compound; symmetry; theory; transverse sound speed [km/s]
CaLaCoRuO6; P21, #4; ML-r2SCAN+U; 3.4
Hf3TaRu4; P4/mmm; ML-DFT-r2SCAN; 2.7
DyPtSn; P-62m, #189; ML-DFT-r2SCAN; 2.2
C6H16I4N2Rh; P21/c, #14; ML-r2SCAN+rVV10; 1.4
Zr6Al3Ga5Cu2Ni4; P3m1; ML-DFT-r2SCAN; 3.4
La5Co2B6; R-3m, #166; ML-DFT-r2SCAN; 2.9
Y4Mg3Sc2Mn4Si8Rh9; Pmm2; ML-DFT-r2SCAN; 3.3
Nd6Zr6Ni7Sn5; P-62m, #189; ML-DFT-r2SCAN; 2.3
YTi12Ge4Sb22Ru2; Cmcm, #63; ML-DFT-r2SCAN; 2.9
LaCu9Si4; I4/mcm, #140; ML-DFT-r2SCAN; 3.1
Ba2PdSb; R3m, #160; ML-r2SCAN+rVV10; 1.2
Ca4Pt2Zn3; C2/m, #12; ML-DFT-r2SCAN; 1.9